Estimates for ideal, clean interfaces

crystal	method	remark	W_sep [J/m^2]
P63/mmc Os(0001) on R-3m TlBiTe2(0001)	ML-predicted r²SCAN+rVV10	this method failed a lab check: work of separation	0.97
cubic Cu3TaS4(110)/cubic GaN(110) interface	ML-predicted r²SCAN+rVV10	-	1.06
P6/mmm MgB2(10-11) on P63mc CdSe(0001)B	ML-predicted r²SCAN+rVV10	this method failed a lab check: work of separation	1.2
orthorhombic Y4C5(010)/tetragonal ZnF2(100) interface	ML-predicted r²SCAN+rVV10	this method failed a lab check: work of separation	2.42
CsCl-type LiTl(111)/trigonal SiTe2(0001) interface	ML-predicted r²SCAN+rVV10	-	1.12
orthorhombic Hf3AlN(001)/cubic GaAs(110) interface	ML-predicted r²SCAN+rVV10	this method failed a lab check: work of separation	2.08
Ga(010) deposited on ZrSiO4(101) (zircon structure)	ML-predicted r²SCAN+rVV10	this method failed a lab check: a work of adhesion's change between two substrates	1.15
I-42m Cu2WS4(001) on P4/nmm TmOI(001)	ML-predicted r²SCAN+rVV10	-	0.25
tetragonal VNi3(112)/orthorhombic PtO2(100) interface	ML-predicted r²SCAN+rVV10	this method failed a lab check: work of separation	4.17
Sr(001) deposited on Li2CO3(001) (zabuyelite structure)	ML-predicted r²SCAN+rVV10	this method failed a lab check: a work of adhesion's change between two substrates	0.58
CuAu(101) deposited on In2O3(01−12) (corundum structure)	ML-predicted r²SCAN+rVV10	this method failed a lab check: a work of adhesion's change between two substrates	1.51
Pnnm InS(101) on F-43m SiC(111)B	ML-predicted r²SCAN+rVV10	-	1.58
Cmcm Nb2B3(010) on Fm-3m Ag(100)	ML-predicted r²SCAN+rVV10	-	2.66
rhombohedral RbLaS2(10-14)/c-BN(110) interface	ML-predicted r²SCAN+rVV10	-	0.39
tetragonal AgAlS2(110)/rhombohedral RbTmS2(10-11) interface	ML-predicted r²SCAN+rVV10	-	0.63
cubic RuAl(100)/orthorhombic SrSnO3(010) interface	ML-predicted r²SCAN+rVV10	this method failed a lab check: work of separation	3.09
tetragonal Zr2Ni(110)/rhombohedral TlBiTe2(0001) interface	ML-predicted r²SCAN+rVV10	this method failed a lab check: work of separation	2.06
hexagonal NbN(10-10)/fcc Ni(110) interface	ML-predicted r²SCAN+rVV10	-	2.92
Pmmn RuB2(110) on I4/mcm Pt3Ge(112)	ML-predicted r²SCAN+rVV10	-	3.7
tetragonal W5Si3(101)/hexagonal Pd2Si(11-21) interface	ML-predicted r²SCAN+rVV10	-	3.8
Fm-3m DyH2(111) on R-3m Ti5Al2C3(0001)	ML-predicted r²SCAN+rVV10	-	2.52
monoclinic MoO2(100)/CaCu5-type YCo5(10-10) interface	ML-predicted r²SCAN+rVV10	-	2.22
Fm-3m Rh(111) on P4mm BaTiO3(210)	ML-predicted r²SCAN+rVV10	this method failed a lab check: work of separation	1.61
orthorhombic Nb2B3(111)/fcc Cu(100) interface	ML-predicted r²SCAN+rVV10	-	3.31
hexagonal PrBr3(10-10)/rhombohedral Te4O9(0001) interface	ML-predicted r²SCAN+rVV10	-	0.22
cubic LaSe(100)/hexagonal NiSb(10-11) interface	ML-predicted r²SCAN+rVV10	-	1.87
fcc Rh(110)/monoclinic NbSb2(10-1) interface	ML-predicted r²SCAN+rVV10	-	3.37
cubic LaPd3(111)/hexagonal MoSe2(0001) interface	ML-predicted r²SCAN+rVV10	this method failed a lab check: work of separation	1.05
Im-3m Mo(100) on P41212 Ti5Si4(001)	ML-predicted r²SCAN+rVV10	-	4.97
tetragonal BaS3(001)/cubic AgSbF6(100) interface	ML-predicted r²SCAN+rVV10	-	0.42
orthorhombic Y3Ge5(011)/L12 HfIr3(100) interface	ML-predicted r²SCAN+rVV10	-	4.68
fcc Cu(111)/monoclinic Pt6Si5(001) interface	ML-predicted r²SCAN+rVV10	-	3.29